| Crystal | Space group | Functional | Plasma frequency [eV] |
|---|---|---|---|
| Fe₃CoP₄ | Pm, No. 6 | ML-DFT (r2SCAN) | 2.11 |